Values estimated by a neural network:

With ML-r2SCAN+rVV10, we obtain for WSe₂(0001) (P6₃/mmc) deposited on SrZrO₃(110) (Pm3̄m) (remark: this method failed a lab check) a W_sep of 0.37 J m-2.

Calculations on Na(110) on SiC(110) (zinc blende structure) with ML-r2SCAN+rVV10 (remark: this method failed a lab check) yield a W_sep of 1.34 J m-2.

Calculations on Fm-3m MgSe(100) on Fm-3m NbN(100) with ML-r2SCAN+rVV10 (remark: this method failed a lab check) yield a W_sep of 0.85 J m-2.

Calculations on LiRhAl2 (P4/mmm) with ML-r2SCAN meta-GGA yield a bulk elastic modulus of 120 GPa.

Calculations on CuC₂Se₂O₆F₆ (P1̄) with ML-r2SCAN+rVV10 yield an electron effective mass m* of 26.1 mₑ.

With ML-r2SCANh, we obtain for ordered ZnGe₀.₅Si₀.₅As₂ (I4̄) an ε(0) of 12.8.

With an ML model of a dielectric-dependent hybrid + SOC, we obtain for Y0.5Bi0.5ScO3/Sr0.5Pb0.5Zr0.5Ge0.5O3 on Sr0.5Ca0.5Zr0.5Ti0.5O3(001) (remark: this method failed a lab check) a valence band offset (Y₀.₅Bi₀.₅ScO₃ relative to Sr₀.₅Pb₀.₅Zr₀.₅Ge₀.₅O₃) of 0.26 eV.

Calculations on Sc₃As₅O₁₂ (I4̄3m) with ML-HSE06 hybrid DFT yield a predicted band gap E_g of 4.61 eV.

With ML-r2SCAN meta-GGA, we obtain for Ti₂Mn₂CoRhGe₂ (P1̄) a G of 103 GPa.

With ML-DD-RSH-CAM, we obtain for F vacancy in POF3 (P-3m1) (remark: further charges may be stable) a donor level (0/+) above E_v of 6.32 eV.

Calculations on LiCrSb4O8 (P2/c) with ML-r2SCAN meta-GGA yield an electron effective mass m* of 1.22 mₑ.

Calculations on 3C-SiC with an a-Dy₀.₇Hf₀.₃O₁.₆₅ overlayer with ML-r2SCAN with hybrid band edges (remark: a learned potential made the glass; this method failed a lab check; 4f levels left out) yield a conduction band offset (Dy₀.₇Hf₀.₃O₁.₆₅ relative to 3C-SiC) of 2.80 eV.

Calculations on Cu and Si on each other's sites in YCu2GeSi (I4mm) (charge: 0) with ML-r2SCAN meta-GGA yield a site-exchange energy for two neighboring atoms of 1.26 eV.

Calculations on Si₅O(PO₄)₆(43̄1̄1) (R3̄) with ML-r2SCAN meta-GGA yield an IP of 8.29 eV.

With ML-r2SCAN meta-GGA, we obtain for the (10-1) surface of Ti2Fe (C2) a work function Φ of 3.58 eV.

With ML-r2SCAN meta-GGA, we obtain for dilute-limit Ag incorporation in Pt (Fm3̄m) a solution energy relative to the elemental solute of 0.06 eV.

With ML-r2SCAN meta-GGA, we obtain for the (100) surface of LiBa3Zr5Sb3O21 (Cmc21) a specific surface energy of 1.17 J m-2.

With ML-r2SCAN meta-GGA, we obtain for the (10-14) surface of RbLuO2 (R-3m) a specific surface energy of 0.58 J m-2.

With ML-r2SCAN meta-GGA, we obtain for the (11-20) surface of Y6Ti2O13 (R-3) an IP of 4.72 eV.

Calculations on melt-quenched amorphous Si₀.₃₉Ta₀.₃₄Hf₀.₂₇O₂.₁₇ with ML-r2SCAN+rVV10 (remark: a learned potential made the glass) yield a modulus of elasticity of 82 GPa.

With ML-DD-RSH-CAM, we obtain for interstitial H in MgZn3O4 (Cm) (remark: further charges may be stable) a donor level (0/+) above E_v of 4.48 eV.

With ML-r2SCAN+rVV10, we obtain for Tl3Ba2NpS6 (I-4m2) a G of 15.7 GPa.

Calculations on K₂BaSe₃(010) (Cc) with ML-r2SCAN+rVV10 yield an IP of 3.63 eV.

Calculations on Zn₃PBr₃ (Pm) with ML-r2SCAN+rVV10 yield a predicted band gap E_g of 2.18 eV.

With an ML model of the study of adsorption in HSE06 (starting from r2SCAN's structures), we obtain for V₃Ti₂(201) (P4/mbm) a H adsorption energy (HSE06) of -1.27 eV.

With ML-r2SCAN+rVV10, we obtain for the CaMoO₄(001)–Cu(111) interface (remark: this method failed a lab check) a W_sep of 0.58 J m-2.

Calculations on a substitutional Sn impurity at the In site in ordered In₀.₇₅Ga₀.₂₅P (P4̄3m) with ML-HSE06 hybrid DFT (remark: further charges may be stable) yield a donor level (0/+) above E_v of 1.58 eV.

With ML-HSE06 hybrid DFT, we obtain for a substitutional S impurity at the F site in BeF₂ (P3₁21) (remark: further charges may be stable) an acceptor level (-/0) above E_v of 6.12 eV.

Calculations on NH₄YP₄O₁₂ (C2/c) with ML-r2SCAN meta-GGA (remark: without LO-TO splitting) yield a maximum zone-center phonon frequency (no LO-TO splitting) of 3523 cm-1.

Calculations on the TaC(100)/ML WSSe (S side down) junction with ML-r2SCAN+rVV10 yield an unrelaxed interfacial cleavage energy of 0.67 J m-2.

With ML-r2SCAN meta-GGA, we obtain for CsPbI2Br (Pmc21) an electron effective mass m* of 0.32 mₑ.

Calculations on MnF₂(100) (P4₂/mnm) on Ba₂OTe(001) (P4/nmm) with ML-r2SCAN+rVV10 with HSE06 band edges yield a valence band offset (MnF₂ relative to Ba₂OTe) of -1.87 eV.